Surrogate-model predictions

We ran surrogate HSE06 on the 1NN complex of N substituting for O with Ti occupying one In site in c-In2O3 (remark: shallow levels aren't counted) and found that its transition level for +2/0 relative to the VBM is 1.52 eV.

We ran ML-predicted HSE06 on a complex of N substituting for P and a single As atom replacing In at nearest-neighbour separation in zinc-blende InP (remark: shallow levels aren't counted) and found that its +1/0 level, VBM-referenced is 0.57 eV.

We ran ML-estimated HSE06 on the F_N-Si_B pair in c-BN (remark: shallow levels aren't counted) and found that its 0/-1 ionization level above the VBM is 4.37 eV.

We ran ML-HSE06 on Ga on Al's site next to W on Al's site in zinc-blende AlAs (remark: shallow levels aren't counted) and found that its thermodynamic 0/-1 level above the valence band is 1.93 eV.

When K substituting for Ga and Li at a site normally held by Ga side by side in wurtzite GaN [P63mc] is calculated with estimated HSE06 (remark: shallow levels aren't counted), the transition level above valence band (-2/-3) is 2.06 eV.

We ran estimated HSE06 on a nearest-neighbor pair of interstitial manganese and a Mn_Hf substitution in polar orthorhombic HfO2 (remark: shallow levels aren't counted) and found that its transition level for -1/-2 relative to the VBM is 4.19 eV.

When the Cu_i-Cu_i pair in A-La2O3 is calculated with surrogate HSE06 (remark: shallow levels aren't counted), the location of ε(+2/0) above the valence band edge is 4.3 eV.

When the Y_Zr-Li_i complex in monoclinic ZrO2 is calculated with estimated HSE06 (remark: shallow levels aren't counted), the +1/0 charge-state transition energy above the VBM is 0.34 eV.

We ran ML-HSE06 on a nearest-neighbor pair of interstitial Cu and an extra, interstitial C atom in germanium (remark: shallow levels aren't counted) and found that its 0/-1 level, VBM-referenced is 0.72 eV.

When a titanium substitutional next to vanadium in an interstitial position in elemental silicon-I is calculated with surrogate HSE06 (remark: shallow levels aren't counted), the (+/0) donor level above the valence band is 1 eV.

We ran surrogate HSE06 on interstitial Be beside Si on the C site in diamond (remark: shallow levels aren't counted) and found that its transition level above valence band (+1/0) is 3.26 eV.

We ran surrogate HSE06 on Ti occupying one Ce site adjacent to one Se atom in place of a host O atom in ceria (CeO2) [Fm-3m] (remark: shallow levels aren't counted) and found that its +2/0 ionization level above the VBM is 1.51 eV.

We ran surrogate HSE06 on Hf at a site normally held by Ga adjacent to the La_Ga substitutional defect in β-Ga2O3 (remark: shallow levels aren't counted) and found that its +2/+1 level, VBM-referenced is 0.32 eV.

We ran estimated HSE06 on Sc in place of one W atom paired with a Cl interstitial in bulk 2H-WS2 (remark: shallow levels aren't counted) and found that its transition level for 0/-1 relative to the VBM is 0.21 eV.

We ran surrogate HSE06 on a C_i interstitial next to a Co interstitial in wurtzite AlN [P63mc] (remark: shallow levels aren't counted) and found that its ε(+2/+1) above the valence band maximum is 1.61 eV.

We ran ML-HSE06 on P on the Si site beside Be on the Si site in α-quartz SiO2 (remark: shallow levels aren't counted) and found that its (+1/0) level measured from the valence band maximum is 1.08 eV.

When a complex of a single W atom replacing Ga and one Cu atom in place of a host Ga atom at nearest-neighbour separation in zinc-blende GaAs is calculated with ML-estimated HSE06 (remark: shallow levels aren't counted), the location of ε(+1/0) above the valence band edge is 0.7 eV.

When one Cl atom in an interstitial position adjacent to Sc at a site normally held by Y in cubic Y2O3 [Ia-3] is calculated with ML-HSE06 (remark: shallow levels aren't counted), the -1/-2 ionization level above the VBM is 5.6 eV.

We ran surrogate HSE06 on Ba on Al's site next to Ti on Al's site in α-Al2O3 (remark: shallow levels aren't counted) and found that its transition level above valence band (-1/-2) is 6.72 eV.

We ran surrogate HSE06 on F on O's site next to P on Si's site in hafnon, HfSiO4 (remark: shallow levels aren't counted) and found that its thermodynamic 0/-2 level above the valence band is 6.06 eV.

When the V_O-Mn_i pair in litharge-type SnO is calculated with ML-HSE06 (remark: shallow levels aren't counted), the +2/+1 level relative to the VBM is 0.46 eV.

When the nearest-neighbour configuration of P at a site normally held by Si and substitutional Te on the Si site in 3C-SiC [F-43m] is calculated with ML-predicted HSE06 (remark: shallow levels aren't counted), the transition level above valence band (+3/+2) is 1.84 eV.

We ran estimated HSE06 on Ag on Zn's site next to interstitial F in zinc-blende ZnTe (remark: shallow levels aren't counted) and found that its -1/-2 charge-state transition energy above the VBM is 0.7 eV.

We ran ML-predicted HSE06 on an extra, interstitial carbon atom next to a Se_i interstitial in 2H-WSe2 (remark: shallow levels aren't counted) and found that its +2/+1 thermodynamic level (from VBM) is 0.64 eV.